Rough figures, taken from calculations and perturbed at random

{"formula": "Al", "sg": "Fm-3m", "case": "interstitial B diffusion, fcc", "xc": "approximate r2SCAN", "migration energy (in all three dimensions) [eV]": 0.55}
{"formula": "rock-salt ZrN", "case": "Zn_Zr bound to a nearest-neighbour Zr vacancy", "xc": "approximate r2SCAN", "remark": "The lowest form has the vacancy as far from the guest as the definition allows, so they may repel, and be kept together only by the definition", "migration barrier (in all three dimensions) [eV]": 3.51}
{"formula": "TiO2", "sg": "P42/mnm", "case": "migration of interstitial P, rutile, charge +5", "xc": "approximate HSE06", "remark": "In r2SCAN a form with the displaced host atom further from the guest, or the host further rearranged, lies up to 0.5 eV below the lowest compact form", "migration enthalpy (along [0 0 1]) [eV]": 0.58}
{"formula": "InP", "sg": "F-43m", "case": "Be atom at an interstitial site carrying total charge +2, zinc-blende", "xc": "approximate HSE06", "migration barrier (in all three dimensions) [eV]": 1.24}